Q: What does ML-r2SCAN+U give for Ni3Fe2MgO12 (P3m1)?
A: The reflectance trough wavelength is 540 nm.

Task: estimate the ML-r2SCAN result for Sc2MgS3 (P-3m1).
Answer: reflectance trough wavelength 424 nm

Task: estimate the ML-r2SCAN result for Mo7Ni2FeMnTa5 (Amm2).
Answer: reflectance trough wavelength 442 nm

Q: What does ML-r2SCAN give for NaCaFe3CoAu3 (R3m)?
A: The reflectance trough wavelength is 540 nm.